Surrogate-model predictions for real and hypothetical materials (not first-principles results):

ML-r²SCAN+rVV10 run on Zn2CdF12 (P-1) finished: hole effective mass = 5.3 m0
ML-DFT-r2SCAN run on Cu3TaNbO8 (P1) finished: hole effective mass = 7.1 m0